Neural-network predictions for possibly hypothetical materials

We ran an ML model of a learned potential on melt-quenched amorphous SiYOxNy (Si:Y = 94:6, O:N = 88:12) and found that its mass per unit volume is 2.49 g/cc.
We ran an ML model of a dielectric-dependent hybrid + SOC on CaHfxTi1−xO3 (x = 0.25)/AgTaO3 (substrate: KNbO3(001)) (remark: this method failed a lab check) and found that its conduction band step from the first layer to the second layer is -0.07 eV.
We ran ML-DFT-r2SCAN on Ru2Fe3Cr3 [R-3] and found that its plasma frequency ω_p is 2.75 eV.
When a (32-50)-oriented Pt6Zn7B8 surface [P6/m] is calculated with ML-DFT-r2SCAN, the electron work function is 4.83 eV.
We ran ML-DFT-r2SCAN on Ga2Nb9Ti2C7 [C2/m] and found that its bulk modulus B_0 is 217 GPa.
We ran ML-DFT-r2SCAN on the (01-11) surface of Mg5ZnSb4 [P3m1] and found that its VBM depth below vacuum is 4.29 eV.
We ran ML-r2SCANh on Sr2Si3O8 [P21] and found that its estimated E_g is 6.07 eV.
When Cu2Bi2O5 [Ibam] is calculated with ML-DFT-r2SCAN (remark: without LO-TO splitting), the highest Γ-point phonon frequency is 603 cm-1.
We ran ML-r2SCAN+rVV10 on P42/n Zr3Ge(100) on Pm-3m NdZn(110) (remark: this method failed a lab check) and found that its work of separation is 2.62 J/m².
We ran ML-DFT-HSE06 on an aluminum-for-germanium substitution in CuGeAsS [R3m] (remark: further charges may be stable) and found that its (0/-) CTL above the VBM is 0.05 eV.
When the (310) surface of Mg6ReNiOsRh2 [Ima2] is calculated with ML-DFT-r2SCAN, the surface energy per unit area is 1.56 J/m².
When NbSeCl3 [C2] is calculated with ML-r2SCAN+rVV10 (remark: without LO-TO splitting), the highest Γ-point phonon frequency is 386 cm-1.